ML estimates for possibly hypothetical materials (not first-principles results):

We ran ML-r2SCAN+rVV10 on Zn(0001) deposited on IrO2(100) (remark: this method failed a lab check) and found that its interfacial work of separation is 2.2 J/m^2. When Sn(100) deposited on NbC(001) is calculated with ML-r2SCAN+rVV10 (remark: this method failed a lab check), the interfacial work of separation is 1.1 J/m^2. We ran ML-r2SCAN+rVV10 on Re(0001) on YB-ended YB2(11−21) (aluminium diboride structure) (remark: this method failed a lab check) and found that its interfacial work of separation is 3.8 J/m^2. We ran ML-r2SCAN+rVV10 on Re(0001) on B-ended NbB2(0001) (aluminium diboride structure) (remark: this method failed a lab check) and found that its interfacial work of separation is 5.0 J/m^2.